# Estimates from a network trained on simulations

- Ge38S37Se25 glass: ML-r2SCAN+rVV10 (remark: a learned potential made the glass) formation energy -0.23 eV/atom